Estimated by a model fitted to DFT

Task: estimate the estimated r²SCAN+rVV10 result for SiO<sub>2</sub> (001) [I-42d] covered by orthorhombic V<sub>3</sub>B<sub>4</sub> (001) (remark: this method failed a lab check: work of separation).
Answer: W<sub>sep</sub> 2.32 J m⁻²

Q: What does estimated r²SCAN+rVV10 give for Fm-3m Cu(110) on P4/nmm ThOSe(001) (remark: this method failed a lab check: work of separation)?
A: The W<sub>sep</sub> is 1.08 J m⁻².

Q: What does estimated r²SCAN+rVV10 give for cubic Si (110) covered by cubic TbHg (110) (remark: this method failed a lab check: work of separation)?
A: The W<sub>sep</sub> is 2.62 J m⁻².

Task: estimate the estimated r²SCAN+rVV10 result for orthorhombic Ca<sub>2</sub>Si (001) covered by tetragonal Mo<sub>5</sub>Si<sub>3</sub> (100) (remark: this method failed a lab check: work of separation).
Answer: W<sub>sep</sub> 2.12 J m⁻²

Task: estimate the estimated r²SCAN+rVV10 result for tetragonal MnF<sub>2</sub> (100) covered by cubic Cu<sub>15</sub>Si<sub>4</sub> (110) (remark: this method failed a lab check: work of separation).
Answer: W<sub>sep</sub> 0.68 J m⁻²

Task: estimate the estimated r²SCAN+rVV10 result for orthorhombic Ag<sub>2</sub>GeS<sub>3</sub> (110) covered by cubic SrTl (110) (remark: this method failed a lab check: work of separation).
Answer: W<sub>sep</sub> 1.54 J m⁻²

Q: What does estimated r²SCAN+rVV10 give for cubic ZrCoBi (110) covered by cubic CuCl (110)?
A: The W<sub>sep</sub> is 1.3 J m⁻².

Task: estimate the estimated r²SCAN+rVV10 result for Fm-3m Au(110) on P6/mmm TiB2(10-12).
Answer: W<sub>sep</sub> 3.47 J m⁻²

Task: estimate the estimated r²SCAN+rVV10 result for cubic TiW (100) [bcc (100)] covered by cubic Mo<sub>3</sub>Ga (100).
Answer: W<sub>sep</sub> 4.7 J m⁻²

Q: What does estimated r²SCAN+rVV10 give for cubic Mg<sub>2</sub>Si (110) covered by cubic CdTe (110)?
A: The W<sub>sep</sub> is 1.3 J m⁻².

Task: estimate the estimated r²SCAN+rVV10 result for trigonal Sb<sub>2</sub>Te (0001) covered by cubic Pt (111).
Answer: W<sub>sep</sub> 2.15 J m⁻²

Q: What does estimated r²SCAN+rVV10 give for P63/mmc Ti2AlC(0001) on Pm-3n Nb3Au(110)?
A: The W<sub>sep</sub> is 4.25 J m⁻².

Task: estimate the estimated r²SCAN+rVV10 result for I4/mcm Nb5Si3(100) on Pm-3m K3AuO(100) (remark: this method failed a lab check: work of separation).
Answer: W<sub>sep</sub> 2.05 J m⁻²

Q: What does estimated r²SCAN+rVV10 give for cubic ThO<sub>2</sub> (110) covered by tetragonal Ta<sub>2</sub>B (001) (remark: this method failed a lab check: work of separation)?
A: The W<sub>sep</sub> is 1.4 J m⁻².

Task: estimate the estimated r²SCAN+rVV10 result for cubic HfMo<sub>2</sub> (111) covered by cubic Ac (111).
Answer: W<sub>sep</sub> 3.04 J m⁻²

Task: estimate the estimated r²SCAN+rVV10 result for orthorhombic CaH<sub>2</sub> (001) covered by rhombohedral Ti<sub>8</sub>C<sub>5</sub> (0001) (remark: this method failed a lab check: work of separation).
Answer: W<sub>sep</sub> 2.05 J m⁻²

Task: estimate the estimated r²SCAN+rVV10 result for hexagonal Cd (10-10) covered by orthorhombic ZrGe<sub>2</sub> (001).
Answer: W<sub>sep</sub> 1.42 J m⁻²

Task: estimate the estimated r²SCAN+rVV10 result for Ir(001) on WO2(111) (tugarinovite structure) (remark: this method has passed no lab check, and failed one on pairs that react).
Answer: W<sub>sep</sub> 2.45 J m⁻²

Q: What does estimated r²SCAN+rVV10 give for monoclinic TiS<sub>3</sub> (10-1) covered by cubic Ir (100) (remark: this method failed a lab check: work of separation)?
A: The W<sub>sep</sub> is 2.7 J m⁻².

Task: estimate the estimated r²SCAN+rVV10 result for tetragonal RuIn<sub>3</sub> (101) covered by cubic Mo<sub>3</sub>Al<sub>2</sub>C (110) (remark: this method failed a lab check: work of separation).
Answer: W<sub>sep</sub> 3.22 J m⁻²

Task: estimate the estimated r²SCAN+rVV10 result for orthorhombic ZnSiN<sub>2</sub> (100) covered by tetragonal ThSiO<sub>4</sub> (110).
Answer: W<sub>sep</sub> 1.3 J m⁻²

Task: estimate the estimated r²SCAN+rVV10 result for I4/mcm Ta2Ni(110) on I4/mmm Ba2ZrO4(001) (remark: this method failed a lab check: work of separation).
Answer: W<sub>sep</sub> 1.99 J m⁻²

Task: estimate the estimated r²SCAN+rVV10 result for TiO<sub>2</sub> (110) [P4<sub>2</sub>/mnm] covered by cubic BAs (100).
Answer: W<sub>sep</sub> 0.94 J m⁻²

Task: estimate the estimated r²SCAN+rVV10 result for I41md TaAs(101) on I4/mmm MoSi2(001).
Answer: W<sub>sep</sub> 2.82 J m⁻²